Estimated by a model fitted to DFT

Crystal & Theory & Interfacial work of separation [J m⁻²] \\
\hline
RuS2(100) grown on MgIn2S4(100) & ML-estimated r²SCAN+rVV10 & 0.62 \\